Zn7Ag2 [P-3m1] by ML-r2SCAN -> permittivity at 633 nm (ε1) -27.1